{"formula": "Ga2S3", "sg": "Imm2", "xc": "ML-r2SCAN+rVV10 and r2SCAN", "unsigned hydrostatic piezo coefficient d_h [pC/N]": 1.59}